In place of calculations or measurements, all entries below give a machine-learned model's estimate of what the named method would yield. Some random noise has been added.

The binding energy Eb (neutral pair from neutral constituents, > 0 is attractive) for the Ag–B complex (Ag_{Si}–B_{i}) in zinc blende Si0.5Ge0.5 (ordered arrangement of the alloy atoms), according to surrogate HSE06, is 2.8 eV.
For a system consisting of one niobium atom in an interstitial position attached to the Ge3V complex in diamond cubic Si, the surrogate HSE06 trapping energy (energy released when the neutral cluster binds one more neutral interstitial) is 2.76 eV.
Here the pair binding energy (> 0 is attractive) for neutral pair from neutral constituents for the (C_Ge + Zr_Ge) complex in zinc-blende SiGe (ordered alloy) is given by surrogate HSE06 as 0.14 eV.
For a vacancy of Ge next to F on Si's site in zinc-blende SiGe (F-43m, an ordered alloy), the binding energy E_b for neutral pair from neutral constituents (positive if bound) at the surrogate HSE06 level of theory is 1.9 eV.
